Surrogate-model predictions

1. L21 Co2FeAl(111) grown on 1T-PdTe2(0001): surrogate r²SCAN+rVV10 work of separation (WoS) 3.08 J/m^2
2. AlB2-type ThNi2(10-11) grown on tetragonal ZrAl3(001): surrogate r²SCAN+rVV10 work of separation (WoS) 3.34 J/m^2
3. hexagonal SrAg5(0001) grown on tetragonal SnO2(101): surrogate r²SCAN+rVV10 (remark: this method failed a lab check: work of separation) work of separation (WoS) 2.12 J/m^2
4. Im-3m Na(110) on P213 CoSi(110): surrogate r²SCAN+rVV10 work of separation (WoS) 1.5 J/m^2
5. hexagonal Ru(0001) grown on orthorhombic SrCaGe(001): surrogate r²SCAN+rVV10 (remark: this method failed a lab check: work of separation) work of separation (WoS) 2.25 J/m^2
6. cubic YP(100) grown on orthorhombic ZrSi(010): surrogate r²SCAN+rVV10 work of separation (WoS) 1.2 J/m^2
7. hexagonal NdGa2(10-12) grown on cubic AlSb(110): surrogate r²SCAN+rVV10 (remark: this method failed a lab check: work of separation) work of separation (WoS) 1.51 J/m^2
8. cubic TmAu(100) grown on cubic ScAl3(111): surrogate r²SCAN+rVV10 work of separation (WoS) 2.58 J/m^2
9. rhombohedral MoB2(10-11) grown on CsCl-type LiTl(110): surrogate r²SCAN+rVV10 work of separation (WoS) 2.24 J/m^2
10. tetragonal Ti3Ge(101) grown on B2 ErMg(110): surrogate r²SCAN+rVV10 work of separation (WoS) 2.55 J/m^2
11. I4/mmm TiAl3(101) on I41md NbAs(001): surrogate r²SCAN+rVV10 work of separation (WoS) 4.28 J/m^2
12. F-43m BP(100) on F-43m ScNiBi(110): surrogate r²SCAN+rVV10 work of separation (WoS) 2.31 J/m^2
13. cubic ZrRh3(110) grown on cubic CdTe(110): surrogate r²SCAN+rVV10 (remark: this method failed a lab check: work of separation) work of separation (WoS) 2 J/m^2
14. cubic BaNbO3(100) grown on rhombohedral NaErS2(10-14): surrogate r²SCAN+rVV10 (remark: this method failed a lab check: work of separation) work of separation (WoS) 1.83 J/m^2
15. cubic SrMg(111) grown on rhombohedral RbTmO2(0001): surrogate r²SCAN+rVV10 (remark: this method failed a lab check: work of separation) work of separation (WoS) 0.17 J/m^2
16. α-cristobalite-structured SiO2(101)/Sr(001) interface: surrogate r²SCAN+rVV10 (remark: this method failed a lab check: a work of adhesion's change between two substrates) interfacial cleavage energy 0.31 J/m^2